# Surrogate-model predictions for materials that may not exist (not first-principles results)

Calculations on Cs2TiO8As2 (Pnma) with ML-r²SCAN yield an electron effective mass of 5.3 m_0.